Machine-learning estimates, not calculations

- hexagonal HfB2(11-20)/B1 KF(100) junction: estimated r2SCAN+rVV10 (remark: this method failed a lab check: work of separation) work of separation W_sep 0.9 J/m2
- Li(110) bonded to ReB2(11−20): estimated r2SCAN+rVV10 (remark: this method has passed no lab check, and failed one on pairs that react) work of separation W_sep 3 J/m2
- face-centered cubic Th(100)/tetragonal BaTe2(101) junction: estimated r2SCAN+rVV10 (remark: this method failed a lab check: work of separation) work of separation W_sep 2.3 J/m2
- P42/n Hf3Ge(100) on Pm-3m NbIr3(100): estimated r2SCAN+rVV10 work of separation W_sep 5.5 J/m2
- Pcca BiGaO3(100) on R-3c AlF3(01-12): estimated r2SCAN+rVV10 work of separation W_sep 1.2 J/m2
- monoclinic BaBiO3(010)/cubic C(110) junction: estimated r2SCAN+rVV10 work of separation W_sep 2.2 J/m2
- CrB-type NiB(111)/half-Heusler YPtSb(100) junction: estimated r2SCAN+rVV10 (remark: this method failed a lab check: work of separation) work of separation W_sep 2 J/m2
- cubic ScPt(110)/orthorhombic SrSnO3(001) junction: estimated r2SCAN+rVV10 (remark: this method failed a lab check: work of separation) work of separation W_sep 2.8 J/m2
- P42/mnm SnO2(100) on P41212 SiO2(001): estimated r2SCAN+rVV10 work of separation W_sep 2 J/m2
- tetragonal SnO(001)/cubic RuGe(100) junction: estimated r2SCAN+rVV10 work of separation W_sep 1.3 J/m2
- tetragonal Nb4O5(201)/face-centered cubic Ac(111) junction: estimated r2SCAN+rVV10 work of separation W_sep 2.3 J/m2
- orthorhombic HfSi2(021)/cubic Ge(111) junction: estimated r2SCAN+rVV10 (remark: this method failed a lab check: work of separation) work of separation W_sep 1.7 J/m2